Estimated by a model fitted to DFT

We ran surrogate r²SCAN+rVV10 on an AlB2-type ThNi2 (10-11)/orthorhombic Ru5Si3 (010) junction and found that its work of separation W_sep is 4.3 J m⁻². We ran surrogate r²SCAN+rVV10 on a rhombohedral Ni3C (11-23)/orthorhombic Cr3C2 (001) junction and found that its work of separation W_sep is 4.6 J m⁻². When Pm-3m TmIn3(111) on P-3m1 La2O2S(0001) is calculated with surrogate r²SCAN+rVV10 (remark: this method failed a lab check: work of separation), the work of separation W_sep is 0.9 J m⁻². When a cubic AcH2 (111)/rutile RuO2 (101) junction is calculated with surrogate r²SCAN+rVV10, the work of separation W_sep is 3.5 J m⁻². When a 1T-PdTe2 (0001)/monoclinic TaSb2 (001) junction is calculated with surrogate r²SCAN+rVV10, the work of separation W_sep is 1.9 J m⁻². When a rutile IrO2 (101)/cubic ZrN (100) junction is calculated with surrogate r²SCAN+rVV10, the work of separation W_sep is 3.9 J m⁻². We ran surrogate r²SCAN+rVV10 on a cubic Laves phase PrPt2 (110)/cubic Cu3NbS4 (110) junction (remark: this method failed a lab check: work of separation) and found that its work of separation W_sep is 1.8 J m⁻². We ran surrogate r²SCAN+rVV10 on a cubic V3Ge (110)/cubic BeS (110) junction (remark: this method failed a lab check: work of separation) and found that its work of separation W_sep is 2.5 J m⁻².